Properties predicted by machine learning for known or invented materials (not first-principles results)

NaScCd2S4 in #164 was studied in ML-r2SCAN meta-GGA, where its modulus of elasticity in shear equals 25 GPa.